Approximate values: calculated results with some random noise added.

Next is the complex formed by a substitutional Ge impurity at the Al site and a vacant N site (Ge_Al–Va_N) in 2H-aluminium nitride, where approximate r2SCAN puts the metastable acceptor ionization energy (0/1-) at about 4.53 eV.
Approximate HSE06 E_b (isolated defects minus complex) for neutral defects for the complex formed by a substitutional Mg impurity at the Al site and a substitutional S impurity at the N site (Mg_Al–S_N) in wurtzite aluminium nitride: 5.42 eV.
With exchange and correlation described by approximate r2SCAN, the upper-bound estimate of the three-dimensional migration energy barrier for Mo migration by the interstitial mechanism in GeO2 (P42/mnm, rutile, charge +2, unpaired electrons: 2) is 2.70 eV.
Checked the approximate r2SCAN+rVV10 work of separation without relaxation for the purple plague (111)/platinum diselenide monolayer junction and got about 1.18 J m⁻².
In the approximate HSE06 with spin–orbit coupling description of Se substituting for Si in atomic layer 2 of the interface between amorphous Ti0.50Si0.50 and Si (site 2, coordinated by 1 Ti and 4 Si, sample 3), the segregation energy ΔE_seg vs. bulk is about -0.85 eV.
Approximate HSE06 puts the energy change on moving the impurity from the interior of GaAs to the interior of Al0.5Ga0.5As for interstitial Cu at the Al0.5Ga0.5As/GaAs(001) interface (1.56×10¹⁴/cm²) at -0.31 eV.
For a system consisting of bismuth substituted for germanium or silicon at the interface of Si0.75Ge0.25 grown on Si(001) (0.84×10¹⁴/cm²) (remark: the alloy is an ordered stand-in), the approximate r2SCAN segregation energy relative to bulk silicon is -0.1 eV.
Modelling migration of the Mn interstitial in tetragonal tin(IV) oxide (P42/mnm, rutile, 3+ charge state, unpaired electrons: 4) with approximate r2SCAN, one finds that the energy barrier for migration along [0 0 1] is 0.99 eV.
Question: For a hafnium triselenide/gallium selenide heterobilayer (remark: this method failed a lab check: barrier for holes), what is the VBO (bottom layer relative to the top layer) in approximate r2SCAN+rVV10 with HSE06 band edges? Answer: -0.33 eV.
If approximate r2SCAN is used for substitutional C on Ge or Si sites at the Si0.5Ge0.5/Ge(001) interface (1.55×10¹⁴/cm²) (remark: the alloy is an ordered stand-in), the resulting segregation energy relative to bulk germanium is about -0.18 eV.
